- rhombohedral AgAu2Sn4 in R-3m: ML-r2SCAN meta-GGA modulus of elasticity in shear 17.9 GPa
- tetragonal Sc2YSe2 in I4/mmm, pair of Sc_Y and Y_Sc antisite defects, charge: 0: ML-r2SCAN meta-GGA E_f (close antisite pair) 0.50 eV
- monoclinic Bi4Te5Se in Cm: ML-r2SCAN and r2SCAN+rVV10 static dielectric constant ε0 83
- orthorhombic Y2Ni2AgPt3Rh in Pnma: ML-r2SCAN meta-GGA electron-phonon resistivity at 300 K 31.9 μΩ·cm
- SrZr0.25Sn0.75O3/NaNbO3 on LaGa0.25Sc0.75O3(001): an ML model of a dielectric-dependent hybrid+SOC (remark: this method failed a lab check) CBM of NaNbO3 relative to SrZr0.25Sn0.75O3 -1.69 eV
- cubic Cs2AgNdCl6 in Fm-3m: ML-r2SCAN+rVV10 (remark: 4f levels left out) estimated bandgap energy 4.20 eV
- GaN(000-1) contacted by Er5Si3: ML-r2SCAN meta-GGA interfacial energy per unit area (γ_int) 0.06 J m⁻²
- tetragonal LiTlS in P4/nmm: ML-r2SCAN meta-GGA me* 0.30 m_0
- tetragonal HgZnSe2 in P4122: ML-r2SCAN+rVV10 (remark: without LO-TO splitting) highest-frequency Γ mode without LO–TO splitting 238 1/cm
- tetragonal HfNbMn2 in I4/mmm: ML-r2SCAN meta-GGA plasma frequency 3.84 eV
- monoclinic SrFe3(V2O7)2 in P21/c: ML-HSE06 hybrid DFT electronic part of the relative permittivity (εel) 4.31
- 1L-HfS2/TiSe2 interface: ML-r2SCAN+rVV10 work per unit area to rigidly separate the interface 0.26 J m⁻²